Neural-network predictions for real and hypothetical materials (not calculations):

We ran ML-r²SCAN+rVV10 on NdInPdPt [Pmm2] and found that its modulus of rigidity (G) is 33.7 GPa.
We ran ML-r²SCAN on Zr7MgNi8As8 [Pm, No. 6] and found that its modulus of rigidity (G) is 72 GPa.
We ran ML-r²SCAN on Pr3Sc2Y3O12 [Ia-3d, No. 230] and found that its modulus of rigidity (G) is 61 GPa.
We ran ML-r²SCAN on Ga2Si4Ni3Pt6 [C2/c] and found that its modulus of rigidity (G) is 63 GPa.
When Pb2ScTaO6 [R3] is calculated with ML-r²SCAN+U, the modulus of rigidity (G) is 47.3 GPa.
When AgAs4NO8 [Imm2, No. 44] is calculated with ML-r²SCAN+rVV10, the modulus of rigidity (G) is 15.9 GPa.
When Hf4Nb2Co3Hg3 [P1] is calculated with ML-r²SCAN, the modulus of rigidity (G) is 48.8 GPa.
When PtZrO4 [P2/c, No. 13] is calculated with ML-r²SCAN, the modulus of rigidity (G) is 74 GPa.
When Li4PH4I5 [P2, No. 3] is calculated with ML-r²SCAN+rVV10, the modulus of rigidity (G) is 4.35 GPa.
When RbSr2GaN2 [P-3, No. 147] is calculated with ML-r²SCAN, the modulus of rigidity (G) is 13.0 GPa.
When ordered Sr0.5Ca0.5Mg5Bi5 [P-6m2, No. 187] is calculated with ML-r²SCAN+rVV10, the modulus of rigidity (G) is 16.4 GPa.
We ran ML-r²SCAN+rVV10 on ScPtGe2As5 [C2221] and found that its modulus of rigidity (G) is 53 GPa.
When Na4(OCN)I3 [Pnma, No. 62] is calculated with ML-r²SCAN, the modulus of rigidity (G) is 9.4 GPa.
We ran ML-r²SCAN on Be9Cu4Ru4Pt8 [P4/mmm, No. 123] and found that its modulus of rigidity (G) is 101 GPa.
When FrCsMoWO7 [P21/c, No. 14] is calculated with ML-r²SCAN, the modulus of rigidity (G) is 10.3 GPa.
When Eu3TiFe8Ge5 [C2/m, No. 12] is calculated with ML-r²SCAN, the modulus of rigidity (G) is 47.4 GPa.
When ZnScF6 [R-3, No. 148] is calculated with ML-r²SCAN+U, the modulus of rigidity (G) is 22.2 GPa.
We ran ML-r²SCAN on HfTiSnC [Imm2, No. 44] and found that its modulus of rigidity (G) is 90 GPa.
We ran ML-r²SCAN on LaMn4Pb4O13 [C2, No. 5] and found that its modulus of rigidity (G) is 59 GPa.
We ran ML-r²SCAN on La3Sb3O8 [P-31m] and found that its modulus of rigidity (G) is 28.2 GPa.
When SrAl2Pt5 [Pnna, No. 52] is calculated with ML-r²SCAN, the modulus of rigidity (G) is 54 GPa.
When GaP5 [Pna21, No. 33] is calculated with ML-r²SCAN+rVV10, the modulus of rigidity (G) is 36.1 GPa.
We ran ML-GGA-PBEsol on W2MoN5 [C2/m, No. 12] and found that its modulus of rigidity (G) is 138 GPa.
When ZnNi8Sn3(PO4)8 [P1] is calculated with ML-r²SCAN+U, the modulus of rigidity (G) is 39.8 GPa.